Within ML-DFT-r2SCAN, Pd2Y in Immm (remark: without LO-TO splitting) is found to have a highest zone-center phonon frequency of 185 cm-1. Within ML-DFT-r2SCAN, B6LiSn in Cmce (remark: without LO-TO splitting) is found to have a highest zone-center phonon frequency of 1026 cm-1. ordered Ba0.8Ca1.2ZnO3 in Cmc21 was studied in ML-DFT-r2SCAN (remark: without LO-TO splitting), where its highest zone-center phonon frequency equals 597 cm-1. Within ML-r²SCANh, Mg2CdSe3 in Cc (remark: without LO-TO splitting) is found to have a highest zone-center phonon frequency of 299 cm-1. Within ML-DFT-r2SCAN, H2TeZr in R3m (remark: without LO-TO splitting) is found to have a highest zone-center phonon frequency of 1175 cm-1. MnNbO4 in Pm was studied in ML-r²SCAN+U (remark: without LO-TO splitting), where its highest zone-center phonon frequency equals 837 cm-1. Within ML-DFT-r2SCAN, As2Ba2SZn2 in P63/mmc (remark: without LO-TO splitting) is found to have a highest zone-center phonon frequency of 284 cm-1. Ca6Mg9O40P10 in P21/c was studied in ML-DFT-r2SCAN (remark: without LO-TO splitting), where its highest zone-center phonon frequency equals 1184 cm-1. zinc germanate (Zn2GeO4) in P42/mbc was studied in ML-DFT-r2SCAN (remark: without LO-TO splitting), where its highest zone-center phonon frequency equals 737 cm-1. Within ML-DFT-r2SCAN, CuGe3MgN5 in P21/c (remark: without LO-TO splitting) is found to have a highest zone-center phonon frequency of 881 cm-1. Within ML-DFT-r2SCAN, SnSi2As4 in I-42m (remark: without LO-TO splitting) is found to have a highest zone-center phonon frequency of 406 cm-1. FeLi2O12ScTi4 in P-1 was studied in ML-r²SCAN+U (remark: without LO-TO splitting), where its highest zone-center phonon frequency equals 770 cm-1. I2NdO2Sm in Pm was studied in ML-DFT-r2SCAN (remark: without LO-TO splitting), where its highest zone-center phonon frequency equals 503 cm-1. CdS2Se2SnZr in I4/mmm was studied in ML-DFT-HSE06 (remark: without LO-TO splitting), where its highest zone-center phonon frequency equals 309 cm-1. Within ML-DFT-r2SCAN, MnRhTiSe4 in Cm (remark: without LO-TO splitting) is found to have a highest zone-center phonon frequency of 294 cm-1. Cu2O5Sc2 in Pnma was studied in ML-DFT-r2SCAN (remark: without LO-TO splitting), where its highest zone-center phonon frequency equals 677 cm-1. O3P2S6Sn14Te10 in P-4b2 was studied in ML-r²SCAN+rVV10 (remark: without LO-TO splitting), where its highest zone-center phonon frequency equals 591 cm-1. Within ML-DFT-r2SCAN, As2PbTe4 in C2/c (remark: without LO-TO splitting) is found to have a highest zone-center phonon frequency of 194 cm-1. Within ML-r²SCAN+rVV10, Co4S3 in P63/m (remark: without LO-TO splitting) is found to have a highest zone-center phonon frequency of 398 cm-1. Within ML-DFT-r2SCAN, Sb4TaV in R-3 (remark: without LO-TO splitting) is found to have a highest zone-center phonon frequency of 253 cm-1. Mn4NTi4 in R-3m was studied in ML-DFT-r2SCAN (remark: without LO-TO splitting), where its highest zone-center phonon frequency equals 580 cm-1. Within ML-DFT-r2SCAN, CsAgBeF4 in P21/m (remark: without LO-TO splitting) is found to have a highest zone-center phonon frequency of 785 cm-1. CaLaO6SrTa in Pc was studied in ML-DFT-r2SCAN (remark: without LO-TO splitting), where its highest zone-center phonon frequency equals 756 cm-1. Na4GeO4 in P-1 was studied in ML-DFT-r2SCAN (remark: without LO-TO splitting), where its highest zone-center phonon frequency equals 738 cm-1.